# Predictions of a model fitted to DFT for possibly hypothetical materials

| compound | space group | case | theory | remark | result |
|---|---|---|---|---|---|
| triclinic Rb14Fe17O32 | P1, no. 1 | - | ML-r2SCAN+U | - | bulk modulus B0 53 GPa |
| cubic MgS(100)/orthorhombic Sr2Sn(001) | - | - | ML-r2SCAN+rVV10 | this method failed a lab check | interfacial work of separation 0.57 J/m^2 |
| cubic TiN(100)/tetragonal Sr4As2O(001) | - | - | ML-r2SCAN+rVV10 | this method failed a lab check | interfacial work of separation 0.72 J/m^2 |
| B4C | Cm | B and C on each other's sites, charge: 0 | ML-r²SCAN | - | antisite pair formation energy (nearby sites) 0.15 eV |
| monoclinic Ga2Ti2O7 | P2_1/c, no. 14 | - | ML-HSE | - | high-frequency dielectric constant 3.59 |
| orthorhombic HfGeS3(0 0 1) | Pnma, no. 62 | - | ML-r2SCAN+rVV10 | - | valence band maximum below the vacuum level 5.83 eV |
| junction between β-Al0.75Ga1.25O3 and β-AlGaO3, coherently strained to (−201)-oriented β-Al1.25In0.25Ga0.5O3 | - | - | an ML model of a dielectric-dependent hybrid + SOC | this method failed a lab check | CBO (β-AlGaO3 − β-Al0.75Ga1.25O3) 0.27 eV |
| a-Ba54S10Ti36 | - | - | ML-r²SCAN | a learned potential made the glass | ε(0) 15.4 |
| hexagonal BiTa7O19 | P-6c2, no. 188 | - | ML-r²SCAN | - | low-frequency dielectric constant 53.6 |
| tetragonal Zr2Pd3Cd(1 1 2) | P4/mmm, no. 123 | - | ML-r²SCAN | - | work function φ 3.86 eV |
| AlAs0.0625P0.9375/In0.3125Al0.625Ga0.0625As on GaAs0.9375Sb0.0625(001) | - | - | ML-HSE06 + SOC | this method failed a lab check | CBO (In0.3125Al0.625Ga0.0625As − AlAs0.0625P0.9375) 0.59 eV |
| SiGe(001) contacted by NbGe2 | - | - | ML-r2SCAN with HSE06 band edges | this method failed a lab check | n-SBH 0.68 eV |
| tetragonal LiMgVO4 | P4_122, no. 91 | - | ML-r²SCAN | - | estimated energy band gap 3.57 eV |
| cubic Ca4Bi3(1 0 0) | I-43d, no. 220 | - | ML-r²SCAN | - | energy of adsorption of NH3 (r²SCAN meta-GGA) -0.82 eV |
| AgHg2InS4 | Cm | Sn on In's site | an ML model of the study of a defect (r2SCAN+rVV10, against HSE06's band edges) | further charges may be stable | E_f(defect) at EF = (EV + EC)/2 for the most favorable chemical potentials -0.11 eV |
| a-Si0.63La0.2Zr0.17OxNy (N/(N+O) = 0.77) | - | - | ML-r²SCAN | a learned potential made the glass | ε(0) 15.9 |